Estimated by a model fitted to DFT

zinc-blende GaAs in F-43m, C on As's site next to interstitial Mn | surrogate HSE (remark: shallow levels aren't counted) | transition level above valence band (0/-1): 1.25 eV
baddeleyite-type hafnium(IV) oxide, complex of the Li interstitial and a missing O atom | ML-HSE (remark: shallow levels aren't counted) | transition level above valence band (+1/0): 4.76 eV